crystal  space group  method  electron mass (along c) [m_e]
F6MnPbZn  P-31c  ML-r2SCAN+U  0.60